Estimates, from a fitted model

Just to confirm, the room-temperature ML-estimated band gap of K0.05Cs0.95NbWO6 is 3.52 electron volts.

Just to confirm, the room-temperature ML-estimated band gap of Li3Tm4Al3Te6S6 is 2.30 electron volts.

Just to confirm, the room-temperature ML-estimated band gap of Cd2GeS4 is 2.58 electron volts.

Just to confirm, the room-temperature ML-estimated band gap of Ga0.9Al0.1Te is 1.45 electron volts.

Just to confirm, the room-temperature ML-estimated band gap of MnPdO2 is 1.48 electron volts.

Just to confirm, the room-temperature ML-estimated band gap of Cu1.8Ag0.2HgGeTe4 (I-42m) is 0.26 electron volts.

Just to confirm, the room-temperature ML-estimated band gap of Rb2SnTe2.4S0.6 (Imm2) is 0.73 electron volts.

Just to confirm, the room-temperature ML-estimated band gap of BaTi0.99Hf0.01N2 is 1.64 electron volts.

Just to confirm, the room-temperature ML-estimated band gap of GaCd2AgSe4 (I-42m) is 1.71 electron volts.

Just to confirm, the room-temperature ML-estimated band gap of NdO3Y is 5.33 electron volts.

Just to confirm, the room-temperature ML-estimated band gap of AgSb0.94Tb0.06S2 is 1.58 electron volts.

Just to confirm, the room-temperature ML-estimated band gap of Ca2Gd2Sc2Ga2O11 is 5.03 electron volts.

Just to confirm, the room-temperature ML-estimated band gap of Pd(IS3)2 is 1.41 electron volts.

Just to confirm, the room-temperature ML-estimated band gap of SrZnGeSe4 is 2.63 electron volts.

Just to confirm, the room-temperature ML-estimated band gap of RuSi0.9Ge0.1 is 0.12 electron volts.

Just to confirm, the room-temperature ML-estimated band gap of Na3Hf2Al3Se10 is 2.24 electron volts.